1. BaSrLaBiO6 (space group P-1): ML-r²SCAN effective hole mass 3.7 mₑ
2. M-fergusonite TmNbO4: ML-r²SCAN effective hole mass 2.16 mₑ
3. Ga2NiVO6 (space group C2/c): ML-r²SCAN+U effective hole mass 11.7 mₑ
4. Li8SiO6 (space group P63cm): ML-r²SCAN+rVV10 effective hole mass 6.8 mₑ